{"formula": "amorphous N65Co17Ga9Ta9", "xc": "ML-r2SCAN", "remark": "a learned potential made the glass", "E_form [eV/atom]": -0.21}
{"formula": "amorphous Fe73B20Co7", "xc": "ML-r2SCAN", "remark": "a learned potential made the glass", "E_form [eV/atom]": 0.02}
{"formula": "amorphous Ge17In14S69", "xc": "ML-r2SCAN+rVV10", "remark": "a learned potential made the glass", "E_form [eV/atom]": -0.33}
{"formula": "amorphous Ta68Ti18Mg14 oxide", "xc": "ML-r2SCAN+rVV10", "remark": "a learned potential made the glass", "E_form [eV/atom]": -3.08}